Every entry in this file is a machine-learned estimate of what the listed functional would return, not a calculated or measured result. Some random noise has been added.

With exchange and correlation described by ML-estimated r2SCAN meta-GGA, the interface segregation energy (referenced to the dopant inside the semiconductor, negative if the best interface site attracts it) for a substitutional As atom at the plane of contact between RuO2 and Si (001) (remark: an idealized interface) is -1.00 eV.
For the bulk-to-interface transfer energy (dopant energy at the best interface site minus that in the semiconductor) for V3Ge on SiGe (110) with an extra Hf atom between lattice sites at the interface (remark: an idealized interface), the ML-estimated r2SCAN meta-GGA value is -2.8 eV.
With ML-estimated r2SCAN meta-GGA, the segregation energy for the Cl_i defect at the buried interface of NiAl-covered Si (110) (remark: an idealized interface) is -1.78 eV.
If ML-estimated r2SCAN meta-GGA is used for an interface between Ti5Ge3 (Mn5Si3 type) and SiGe (110) containing Ga on the Si sublattice (remark: an idealized interface), the resulting segregation energy per atom (most stable interface position minus a position inside the semiconductor) is -0.6 eV.
Q: What is the ML-estimated r2SCAN meta-GGA interface segregation energy (lowest-energy interface site minus semiconductor bulk site) for substitutional P at the plane of contact between Co (hcp) and Si (001) (remark: an idealized interface)? A: -0.98 eV.
System: the Sn-on-Si substitution at the junction of ScCo and Si (110) (remark: an idealized interface); functional: ML-estimated r2SCAN meta-GGA; interfacial segregation energy: about -0.3 eV.
ML-estimated r2SCAN meta-GGA interfacial segregation energy (energy at the preferred interface site, taking the semiconductor interior as zero) for the Hf interstitial at the TiOs/Si (111) interface (remark: an idealized interface): about -3.4 eV.
If you need the dopant segregation energy (positive if the dopant prefers the semiconductor interior to every interface site) for C on the Si sublattice at the boundary between Si (001) and a film of Sc0.8Y0.2O1.5 (remark: an idealized interface; a learned potential made the glass), ML-estimated r2SCAN meta-GGA gives -1.23 eV.
